Rough figures, taken from calculations and perturbed at random

Formula, Symmetry, System, Theory, Remark, Result
zircon-type O4SiZr, -, phosphorus-aluminum pair (P_Si–Al_Si), approximate HSE06 hybrid DFT, -, ε(2-/0) − E_v 5.78 eV
monoclinic O2Zr, No. 14, tantalum-nitrogen pair (Ta_Zr–N_O), approximate HSE06 hybrid DFT, -, ε(0/3+) − E_v 1.72 eV
β-Ga2O3, C2/m, S on O's site next to interstitial H, approximate HSE06 hybrid DFT, -, pairing energy (energy cost of separating the pair) for E_F at the CBM 0.12 eV
alpha-quartz O2Si, No. 154, potassium-magnesium pair (K_i–Mg_Si), approximate HSE06 hybrid DFT, the host may rearrange around Mg_Si–K_i(+1); Mg_Si–K_i(+1) may not be converged; the host may rearrange around Mg_Si(0), pairing energy (energy cost of separating the pair) for (Mg_Si–K_i)^+ from Mg_Si^0 + K_i^+ 1.88 eV
monoclinic HfO2, -, yttrium-yttrium pair (Y_Hf–Y_Hf), approximate HSE06 hybrid DFT, the host may rearrange around Y_Hf–Y_Hf(+1), ε(0/+) − E_v 0.39 eV
corundum (Al2O3), -, vacancy-yttrium pair (Va_Al–Y_Al), approximate HSE06 hybrid DFT, Y_Al–v_Al can rearrange into a lower defect; v_Al can rearrange into a lower defect, pairing energy (energy cost of separating the pair) for E_F at the CBM 0.65 eV
AsGa, -, magnesium-gallium pair (Mg_Ga–Ga_As), approximate HSE06 hybrid DFT, -, pairing energy (energy cost of separating the pair) for (Ga_As–Mg_Ga)^- from Ga_As^0 + Mg_Ga^- 0.81 eV
GaN, -, vacancy-aluminum pair (Va_N–Al_Ga), approximate HSE06 hybrid DFT, -, E_c − ε(0/+) 0.01 eV